Rough figures, taken from calculations and perturbed at random

{"compound": "monoclinic HfO2", "space_group": "P21/c", "system": "Sc on Hf's site next to interstitial H", "method": "approximate HSE06 hybrid DFT", "binding energy (positive if they attract) (between neutral defects) [eV]": 6.17}
{"compound": "hexagonal BN", "system": "complex of a missing nitrogen atom and substitutional silicon on the boron site", "method": "approximate HSE06 hybrid DFT", "binding energy (positive if they attract) (Si_B(-1) + v_N(-1) → Si_B–v_N(-2)) [eV]": 3.2}
{"compound": "Ge", "space_group": "Fd-3m", "system": "In migration by the vacancy mechanism, diamond-cubic, on Ge's site, paired with a vacancy of Ge, charge -1", "method": "approximate r2SCAN meta-GGA", "remark": "At the lowest form or the saddle a carrier is only weakly bound, and spreads over much of the supercell", "migration barrier (in all three dimensions) [eV]": 1.32}
{"compound": "baddeleyite (ZrO2)", "system": "complex of a hydrogen interstitial and substitutional chlorine on the oxygen site", "method": "approximate HSE06 hybrid DFT", "binding energy (positive if they attract) (Fermi level at mid-gap) [eV]": -0.03}
{"compound": "HfZrO4", "space_group": "Pc", "system": "complex of substitutional gallium on the hafnium site and substitutional carbon on the oxygen site, atomically ordered alloy", "method": "approximate HSE06 hybrid DFT", "remark": "the host may rearrange around C_O(+4)", "binding energy (positive if they attract) (C_O(+4) + Ga_Hf(-1) → C_O–Ga_Hf(+3)) [eV]": 2.78}
{"compound": "monoclinic Ga2O3", "system": "complex of substitutional nitrogen on the oxygen site and substitutional magnesium on the gallium site", "method": "approximate HSE06 hybrid DFT", "remark": "Mg_Ga–N_O(+1) is lower with its parts further apart; Mg_Ga–N_O(+1) has rearranged away from the named sites; the host may rearrange around Mg_Ga–N_O(+1)", "binding energy (positive if they attract) (Mg_Ga(-1) + N_O(+2) → Mg_Ga–N_O(+1)) [eV]": 0.69}
{"compound": "c-Si", "system": "complex of indium at a substitutional site and aluminum at a substitutional site", "method": "approximate HSE06 hybrid DFT", "transition level above valence band (-1/-2) [eV]": 1.62}
{"compound": "tungstenite (WS2)", "space_group": "P63/mmc", "system": "complex of a missing sulfur atom and substitutional chlorine on the sulfur site", "method": "approximate HSE06 hybrid DFT", "binding energy (positive if they attract) (Cl_S(+1) + v_S(-1) → Cl_S–v_S(0)) [eV]": 0.24}